Machine-learning estimates, not calculations

| formula | symmetry | system | theory | result |
|---|---|---|---|---|
| LaAlO3 | - | interstitially diffusing Au with charge -1, rhombohedral | surrogate HSE06 | migration energy 1.1 eV |
| TaC | Fm-3m | substitutional As on the C sublattice diffusing with a C vacancy, rock-salt | surrogate r2SCAN | migration energy 3.9 eV |
| ZnTe | F-43m | interstitial W atoms carrying total charge 0, zinc-blende | ML-predicted HSE06 | migration barrier 1.12 eV |
| ZrN | Fm-3m | Ba_Zr–V_Zr complex, rock-salt | ML-estimated r2SCAN | migration enthalpy 3.86 eV |
| tetragonal ZrO2 | - | 0 state of the interstitial Pt atom | ML-estimated r2SCAN | migration enthalpy 1.77 eV |
| SnO2 | P42/mnm | -1 state of As_O–V_O pair, rutile | ML-r2SCAN | activation energy for migration 3.14 eV |
| wurtzite AlN | - | I interstitial carrying total charge +1 | ML-predicted r2SCAN | migration barrier 1.55 eV |
| CdTe | F-43m | La(Cd) diffusing via V(Cd) carrying total charge -1, zinc-blende | surrogate HSE06 | migration barrier 1.48 eV |